Within ML-r2SCAN meta-GGA, Rh₆Zn₂B in Fm3̄m is found to have a free-carrier plasma frequency of 5.15 eV.

LiCrW₂O₈ in P1̄ was studied in ML-r²SCAN+U and HSE06, where its static dielectric constant equals 14.1.

Within ML-r2SCAN meta-GGA, Zn4TeSe3 in P-43m is found to have a lattice contribution to the thermal conductivity at room temperature (directional average, single isotope per element, r2SCAN + BTE) of 14.1 W m⁻¹ K⁻¹.

Ti₂PtAl (101) in I4/mmm was studied in ML-r2SCAN meta-GGA, where its WF equals 3.81 eV.

AcCeY₂Sb₄Te₄ in P4mm was studied in ML-r²SCAN+rVV10, where its estimated VBM–CBM gap equals 0.00 eV.

Within ML-r2SCAN meta-GGA, Sc₂NbMoC₃H in Pm is found to have an estimated VBM–CBM gap of 0.00 eV.

Nd₃PtGa₅O₁₄ in P321 was studied in ML-r2SCAN meta-GGA, where its conduction-band effective mass equals 4.6 m_0.

aluminum antimonide/InAlAs (In fraction 0.5) grown on InP(001) was studied in ML-HSE06 + spin-orbit coupling (remark: this method failed a lab check), where its conduction band offset Ec(In₀.₅Al₀.₅As) − Ec(AlSb) equals -0.38 eV.

Within ML-r²SCAN, quasi-harmonic to first order, Ca2Ti7O16 in R-3 is found to have an average linear CTE at room temperature (r2SCAN) of 9.3 ppm/°C.

Within ML-r²SCAN+U, without spin-orbit coupling, over all directions, Al₇Ni₄RhO₁₆ in C2/c is found to have a conduction-band effective mass of 9.8 m_0.

Ti₄AlW₃ in P4/mmm was studied in ML-r2SCAN meta-GGA, where its estimated VBM–CBM gap equals 0.00 eV.

Within ML-r²SCAN+rVV10, the (10-11) surface of Ce2H4Se in R-3m is found to have an ionization potential (IP) of 3.75 eV.